compound; symmetry; functional; result
Fe₃NiAs₄; R3m, no. 160; ML-DFT-r2SCAN; plasma frequency 2.46 eV
TiNi6P4; I4/mmm; ML-DFT-r2SCAN; plasma frequency 3.20 eV
MgIrAgIn; F4̄3m, no. 216; ML-DFT-r2SCAN; plasma frequency 6.79 eV
Hf₈P; I4/mmm, no. 139; ML-DFT-r2SCAN; plasma frequency 2.93 eV
Hf₅Re₄In; P4/mbm, no. 127; ML-DFT-r2SCAN; plasma frequency 4.09 eV
ordered Ba₁.₅Ca₀.₅Pd; C2/m, no. 12; ML-r2SCAN+rVV10; plasma frequency 1.93 eV
YCuSi2; Cmcm; ML-DFT-r2SCAN; plasma frequency 3.83 eV
Zr₃Ti₂Mn₃; Cm, no. 8; ML-DFT-r2SCAN; plasma frequency 1.95 eV
Sr₂MnAlC; P4/mmm, no. 123; ML-DFT-r2SCAN; plasma frequency 2.61 eV
Sr₄Al₅; Pnnm, no. 58; ML-DFT-r2SCAN; plasma frequency 2.08 eV
MnAg₃Cu₄; Cmmm, no. 65; ML-DFT-r2SCAN; plasma frequency 6.17 eV
CaGa5Cu7Si2; P-3m1; ML-DFT-r2SCAN; plasma frequency 5.58 eV
FeNiAl5; Amm2; ML-DFT-r2SCAN; plasma frequency 2.93 eV
tetragonal La₃Ni₂O₇; -; ML-r2SCAN+U; plasma frequency 2.23 eV
B₃Ga; Immm, no. 71; ML-DFT-r2SCAN; plasma frequency 4.54 eV
CePt₂P₂; Amm2, no. 38; ML-DFT-r2SCAN; plasma frequency 2.24 eV
IrPt₃Zn₄; Pm, no. 6; ML-DFT-r2SCAN; plasma frequency 5.31 eV
BiTaSe₂; C2, no. 5; ML-DFT-r2SCAN; plasma frequency 4.17 eV
Sc₂Ti₃Al₂Zn₃Rh; P3m1, no. 156; ML-DFT-r2SCAN; plasma frequency 1.61 eV
La₆Zr₅UN₁₂; Pmmm, no. 47; ML-DFT-r2SCAN; plasma frequency 3.13 eV
Ti₂Zn₂C₃; P3̄m1, no. 164; ML-DFT-r2SCAN; plasma energy in r2SCAN 3.64 eV
NaNp₂Mn₃Tl₄S₁₂; P4mm, no. 99; ML-r2SCAN+rVV10; plasma frequency 1.25 eV
CaMoS₃; Pm3̄m, no. 221; ML-r2SCAN+rVV10, from the Fermi surface; mean plasma frequency 3.46 eV
Sr₂CdNbTe₄; P2/m, no. 10; ML-r2SCAN+rVV10; plasma frequency 1.51 eV